Q: What does ML-r2SCAN+rVV10 give for CrB4(001) (Pnnm) on NbPd3(001) (I4/mmm) (remark: this method failed a lab check)?
A: The work of separation is 4.88 J/m².

Q: What does ML-r2SCAN+rVV10 give for Ti2Zn2Te5W4Se9 (space group C2) (remark: without LO-TO splitting)?
A: The highest optical phonon frequency at Γ is 319 1/cm.